{"formula": "Ca8Cu3Ag2Ir2Pd", "sg": "Cccm", "xc": "ML-r²SCAN", "imaginary part of the dielectric constant due to interband transitions at 0.75 eV": 43}
{"formula": "Hf₂Zn₂As", "sg": "Cmmm", "xc": "ML-r²SCAN", "imaginary part of the dielectric constant due to interband transitions at 0.75 eV": 30}